Surrogate-model predictions

Q: What does estimated DFT-HSE06 give for the Sb-Cr pair (Sb_W–Cr_i) in 2H-WS2?
A: The binding energy (positive if they attract) (Sb_W(-1) + Cr_i(+1) → Sb_W–Cr_i(0)) is 0.51 eV.

Q: What does estimated DFT-HSE06 give for the Hf-Re pair (Hf_Al–Re_La) in rhombohedral LaAlO3 in R-3c?
A: The binding energy (positive if they attract) (Fermi level at mid-gap) is 0.18 eV.

Q: What does ML-estimated DFT-HSE06 give for Nb on Zn's site next to Sc on Zn's site in InGaZnO4 in P2/m (an ordered alloy)?
A: The binding energy (positive if they attract) (Fermi level at mid-gap) is -0.69 eV.

Q: What does ML-DFT-HSE06 give for the As-O pair (As_Si–O_C) in beta-SiC?
A: The binding energy (positive if they attract) (As_Si(+1) + O_C(+1) → As_Si–O_C(+2)) is 0.1 eV.

Task: estimate the ML-predicted DFT-HSE06 result for the Re-H pair (Re_Hf–H_i) in HfZrO4 in Pc (an ordered alloy).
Answer: binding energy (positive if they attract) (Re_Hf(+1) + H_i(-1) → Re_Hf–H_i(0)) 0.56 eV

Q: What does surrogate DFT-HSE06 give for the C-Mn pair (C_Mo–Mn_i) in 2H-MoS2 in P6_3/mmc?
A: The binding energy (positive if they attract) (Fermi level at the valence band's top) is 1.72 eV.

Q: What does surrogate DFT-HSE06 give for the N-Ti pair (N_O–Ti_Sn) in rutile SnO2 in P4_2/mnm?
A: The binding energy (positive if they attract) (N_O(+4) + Ti_Sn(+1) → N_O–Ti_Sn(+5)) is 1.11 eV.

Task: estimate the ML-predicted DFT-HSE06 result for the Co-Mn pair (Co_i–Mn_i) in diamond cubic Si in Fd-3m.
Answer: binding energy (positive if they attract) (Fermi level at the conduction band's bottom) 0.75 eV

Task: estimate the estimated DFT-HSE06 result for the vacancy-Mn pair (V_Hf–Mn_i) in HfO2 in Pca2_1.
Answer: binding energy (positive if they attract) (v_Hf(-4) + Mn_i(+3) → v_Hf–Mn_i(-1)) 5.07 eV

Task: estimate the estimated DFT-HSE06 result for Hf on Si's site next to S on N's site in β-Si3N4 in P63/m.
Answer: binding energy (positive if they attract) (Hf_Si(0) + S_N(0) → Hf_Si–S_N(0)) 0.91 eV

Q: What does ML-predicted DFT-HSE06 give for the Mg-Ni pair (Mg_C–Ni_C) in C in Fd-3m?
A: The binding energy (positive if they attract) (Fermi level at mid-gap) is 5.67 eV.

Q: What does ML-predicted DFT-HSE06 give for the Ti-Ti pair (Ti_Ga–Ti_Ga) in β-Ga2O3 in C2/m?
A: The binding energy (positive if they attract) (Ti_Ga(0) + Ti_Ga(+1) → Ti_Ga–Ti_Ga(+1)) is 0.1 eV.